bilayer ZrCl2; ML-r2SCAN+rVV10 (remark: this method failed a lab check); work of adhesion: 0.25 J/m²
Ta3Al9Co27SnB5 (P1); ML-DFT-r2SCAN; estimated band-gap energy: 0.0 eV